Output of a DFT surrogate for possibly hypothetical materials (not first-principles results):

amorphous SiO2/HfO2 with a mixed-oxide dipole layer (50% Cs, 50% Lu, 3.6×10¹⁴ cations/cm²) by ML-r²SCAN (remark: a learned potential made the glass; this method failed a lab check; the HfO2 is largely crystalline) -> threshold shift -1.09 V